Within ML-r2SCAN with HSE06 band edges, a native antimony interstitial in cubic aluminum antimonide (in the growth that favours it most) (remark: further charges may be stable) is found to have a formation energy for EF in the middle of the band gap of 3.3 eV.

Ir(111)/Ta-terminated Ta2N(10−11) was studied in ML-r2SCAN+rVV10 (remark: this method failed a lab check), where its reversible work per unit area to separate the interface into two free surfaces equals 5.8 J/m2.

MnLi4Zn3 [P4/mmm, No. 123] was studied in ML-r2SCAN, where its bulk modulus K equals 44 GPa.

Within ML-r2SCAN+rVV10 with HSE06 band edges, CuPd(110)/MgTiO3(10−14) is found to have an n-type barrier height of 1.5 eV.

Within ML-r2SCAN on a learned potential's paths, migration of the aluminum interstitial in Ta3Al3Ga2N10 [C2, No. 5] (ion charge: 3, path: the easiest) is found to have an activation energy for migration of 1.4 eV.

Within ML-r2SCAN, a (010)-oriented surface of Er2GaGe2 [Immm, No. 71] is found to have a work function of 4.2 eV.

Within ML-r2SCAN, Mg4OY15 [P4/mmm, No. 123] is found to have an estimated energy band gap of 0.0 eV.

Within an ML model of an optimally tuned hybrid with spin-orbit coupling, Sr2CdP2 [Cmc21, No. 36] is found to have an estimated energy band gap of 1.8 eV.

Within ML-r2SCAN, a (112)-oriented surface of Sr3CuTa2O9 [C2/m, No. 12] (from the bulk band edges) is found to have a VBM depth below vacuum of 5.9 eV.

Within ML-HSE06, the (10-10) surface of Ba4OCl6 [P63mc] (from the bulk band edges) is found to have a VBM depth below vacuum of 6.9 eV.

Within ML-r2SCAN, Ni2AuCa3 [P4/mmm] is found to have a bulk modulus K of 55 GPa.

A (0001)-oriented surface of α-gallium germanium telluride was studied in ML-r2SCAN+rVV10, where its γ_surf equals 0.1 J/m2.

Within ML-r2SCAN, amorphous SiO2/HfO2 with an oxide layer of 75% Mo and 25% In (remark: a learned potential made the glass; this method failed a lab check; the HfO2 is largely crystalline) is found to have a ΔVt of -0.23 V.

Within ML-r2SCAN, PtGa3 [P4/mmm, No. 123] is found to have a bulk modulus K of 106 GPa.

La6V4Zn2Te3Cl24 [R3, No. 146] was studied in ML-HSE06, where its estimated energy band gap equals 2.9 eV.

Within ML-r2SCAN with hybrid band edges, a film of Sm0.9Zn0.1O1.45 on GaN (remark: a learned potential made the glass; this method failed a lab check; 4f levels left out) is found to have an electron barrier height of 1.1 eV.